Predictions of a model fitted to DFT for known or invented materials:

With ML-r2SCAN with HSE06 band edges, we obtain for ZrNi2Ga on Ge(110) (remark: this method failed a lab check) an n-SBH of 0.45 eV. Calculations on Hf5Ge3 on a germanium (100) substrate with ML-r2SCAN with HSE06 band edges (remark: this method failed a lab check) yield an n-SBH of 0.55 eV. Calculations on HfPt3 on a germanium (100) substrate with ML-r2SCAN with HSE06 band edges (remark: this method failed a lab check) yield an n-SBH of 0.59 eV. With ML-r2SCAN with HSE06 band edges, we obtain for NbRh3 on an indium phosphide (100) substrate (remark: this method failed a lab check) an n-SBH of 0.43 eV. Calculations on ScNiGa2 on an AlGaAs2 (001) substrate with ML-r2SCAN with HSE06 band edges (remark: this method failed a lab check) yield an n-SBH of 0.68 eV. With ML-r2SCAN with HSE06 band edges, we obtain for scandium monoselenide on a 3C-SiC (100) substrate (remark: this method failed a lab check) an n-SBH of 0.47 eV. With ML-r2SCAN with HSE06 band edges, we obtain for Zr3In on a 4H-SiC (0001) substrate (remark: this method failed a lab check) an n-SBH of 0.99 eV. With ML-r2SCAN with HSE06 band edges, we obtain for Pt2Ga3 on ZnTe(001) (remark: this method failed a lab check) an n-SBH of 1.17 eV.